crystal & space group & functional & Debye temperature [K] \\
\hline
GeNbTe$_4$ & Cmc2$_1$ & ML-r2SCAN+rVV10 & 189 \\
Mo$_3$SiB$_2$ & I$\bar{4}$m2 & ML-r2SCAN & 675 \\
ScPd$_6$S & P4/mmm & ML-r2SCAN & 291 \\
Ti$_3$WPd$_2$ & P4/mmm & ML-r2SCAN & 285 \\
LaNi$_4$In$_6$ & I$\bar{4}$2m & ML-r2SCAN & 314 \\
Cu2InTe2S & Cc & ML-r2SCAN+rVV10 & 206 \\
Yb$_2$(O$_2$)F$_6$ & P$\bar{1}$ & ML-r2SCAN & 297 \\
CuMgScN3 & P21/m & ML-r2SCAN & 571 \\
Sc4Pt3Al16 & P4/mmm & ML-r2SCAN & 452 \\
Sr$_2$Ag$_4$MgAl$_3$ & P$\bar{4}$m2 & ML-r2SCAN & 213 \\
Ni$_3$In$_3$Ga$_2$ & C2/m & ML-r2SCAN & 312 \\
LaGa$_5$ & Immm & ML-r2SCAN & 279 \\